All results below come from a machine-learned surrogate that estimates what the named method would give; none is a calculation or measurement. Some random noise has been added.

For a system consisting of a dopant-vacancy complex of composition S4V in diamond-cubic Ge (Fd-3m) after capturing niobium at an interstitial site, the estimated HSE06 attachment energy (one extra neutral interstitial joining a neutral cluster, positive if bound) is about 2.31 eV.
Estimated pairing energy (neutral pair from neutral constituents, energy cost of separating the pair) for the complex formed by In on the Ge site and F on the Ge site in zinc-blende SiGe (atomically ordered alloy) (estimated HSE06): about 1.21 eV.
The estimated HSE06 result for the complex binding energy for neutral pair from neutral constituents (positive = bound) of the Co–Ta complex (Co_Ge–Ta_i) in diamond-cubic Ge (Fd-3m, #227) is 2.6 eV.
As for a F_Si-Hf_Si pair in zinc-blende SiGe (F4̄3m, no. 216, ordered alloy phase), the association energy (energy cost of separating the pair) for neutral pair from neutral constituents with estimated HSE06 comes out at 1.6 eV.
As for Se on Ge's site next to interstitial O in zinc-blende SiGe (F-43m, an ordered alloy), the E$_{b}$ for neutral pair from neutral constituents (positive if bound) with estimated HSE06 comes out at about 1.0 eV.
As for the ZnSe3V complex in Ge, the total association energy (energy released when the vacancy and all dopants come together, all species neutral) with estimated HSE06 comes out at about 7.4 eV.
The estimated HSE06 value of the E_bind (neutral defects, isolated defects minus complex) for the C-O pair (C_Si–Oᵢ) in zinc blende SiGe (ordered alloy structure) is about 0.4 eV.
What does estimated HSE06 give for the Eb (positive means attraction) for neutral defects of the H_Ge–Mg_Ge center in diamond-cubic germanium? 1.4 eV.
We consider one hafnium atom in an interstitial position bound to the vacancy-dopant cluster B3V in diamond cubic Si (Fd-3m), for which the estimated HSE06 interstitial detachment energy (cost of moving the added interstitial far from the cluster, all species neutral) is 5.02 eV.
The estimated HSE06 value of the interstitial detachment energy (cost of moving the added interstitial far from the cluster, all species neutral) for a vacancy whose nearest neighbours include two Al in diamond-cubic Ge (Fd-3m, no. 227) after capturing the H_i defect is 2.3 eV.
System: W on Si's site next to interstitial Ru in diamond cubic Si (Fd-3m); functional: estimated HSE06; binding energy (positive if they attract) (between neutral defects): 1.5 eV.
For a cadmium–molybdenum defect pair (Cd_Ge–Mo_Ge) in α-Ge, the binding energy (positive if they attract) (between neutral defects) expected from estimated HSE06 is 0.1 eV.
In estimated HSE06, the binding energy of the complex (neutral defects, positive if bound) associated with Ga on Si's site next to Na on Si's site in zinc-blende SiGe (F-43m, an ordered alloy) is about 0.3 eV.
When the Au_i-Sn_Ge associate in zincblende SiGe (F-43m, no. 216, ordered arrangement of the alloy atoms) is treated with estimated HSE06, the association energy (positive = bound) for neutral defects is 0.22 eV.
System: a Cr–Mg defect pair (Cr_Si–Mg_Ge) in zinc-blende SiGe (alloy with ordered site occupancy); functional: estimated HSE06; pair binding energy (> 0 is attractive) for neutral pair from neutral constituents: about 1.2 eV.
System: a vacancy whose nearest neighbours include one Si in diamond-cubic Ge after capturing interstitial manganese (remark: all defects neutral); functional: estimated HSE06; interstitial trapping energy: about 4.3 eV.
